Machine-learning estimates, not calculations

HfO2 (P21/c), As migration by the interstitial mechanism, monoclinic, charge +5
functional: ML-r2SCAN
activation energy for migration: 2.87 eV

fcc Pt, vacancy-mediated Te_Pt (V_Pt partner)
functional: estimated r2SCAN
migration enthalpy: 1.34 eV

GaP, vacancy-assisted N on P sites (with V_P) with charge +1, zinc-blende
functional: ML-r2SCAN
energy barrier for diffusion (excluding formation): 2.83 eV

alpha-quartz SiO2 (P3221), Y substituting for Si paired with interstitial Fe
functional: ML-estimated HSE06
reaction energy gain for Y_Si(-1) + Fe_i(0) → Y_Si–Fe_i(-1): 0.55 eV

ZrSiO4 (I41/amd), mobile interstitial Y in charge state +3, zircon-type
functional: estimated r2SCAN
migration barrier: 0.81 eV

orthorhombic Si2N2O, F on O's site next to interstitial Co
functional: ML-predicted HSE06
remark: shallow levels aren't counted
ε(+3/+2) − E_V: 0.27 eV

α-quartz GeO2, As_O-Ti_Ge pair
functional: estimated HSE06
remark: shallow levels aren't counted
ε(+5/+4) referenced to the valence band edge: 0.31 eV

monoclinic ZrO2, Cd_Zr-Sr_Zr pair
functional: surrogate HSE06
binding energy of the pair in charge state -4: -0.55 eV

wurtzite AlN (P63mc), single Ni atom replacing Al directly beside Ge at a site normally held by Al
functional: ML-predicted HSE06
stabilization energy of the pair in Ge_Al(-1) + Ni_Al(-1) → Ge_Al–Ni_Al(-2): 0.18 eV

zinc-blende SiGe, nearest-neighbour configuration of the Sc_Ge substitutional defect and As occupying one Si site, an ordered alloy
functional: ML-HSE06
stabilization energy of the pair in As_Si(+1) + Sc_Ge(-1) → As_Si–Sc_Ge(0): 0.8 eV

wurtzite ZnO, interstitial Mo atoms [+2]
functional: ML-estimated r2SCAN
long-range migration barrier: 1.23 eV

beta-Ga2O3 (C2/m), nearest-neighbor pair of Mg substituting for Ga and I replacing an O atom
functional: estimated HSE06
remark: shallow levels aren't counted
location of ε(+2/+1) above the valence band edge: 0.99 eV